Learned estimates of DFT results for real and hypothetical materials (not calculations).

[ML-r2SCAN] amorphous Zr68Fe32 (remark: a learned potential made the glass): mass per unit volume = 6.86 g/cc
[ML-r2SCAN] Co3Se4 in C2/m, (20-1) surface: surface energy = 0.38 J/m²